Estimates, from a fitted model

Columns: ML-estimated band gap [electron-volts]; ML-estimated zero-frequency dielectric constant
In3 Na1 Te5: 1.39 12.1
Mg₁.₀₇Ga₁.₇₄₆Al₀.₁₉₄O₄: 5.59 9.4
PbBiO₂Cl₀.₈₅F₀.₁₅: 2.61 32.2
Ni₁.₇₅Mg₀.₂₅MnO₄: 1.99 10.6
Rb₀.₂₅K₁.₇₅Cu₃O₁₃S₃: 2.65 7.3
Mg₂Ta₀.₀₁P₀.₉₉N₃: 5.05 9.8
MnCl0.08Br1.92: 4.94 6.6
Cl1 In1 O4 Sc2: 4.56 12.3
Cu₀.₅Zn₀.₅WO₄: 2.35 17.1
hexagonal AgNd₃S₇Si₀.₇Sn₀.₃ (No. 173): 2.45 15.5
Cs2 Hg1 K4 O2 Se2: 2.09 9.3
Rb2 S4 Sn1 Sr1: 3.18 9.2
Al5 Na1 S8: 3.62 9.6
Ag1 Co1 Se2: 0.42 15.2
Zn0.4Ba0.6S2: 2.69 10.9
Al5Ge(PbTe3)4: 1.01 33.7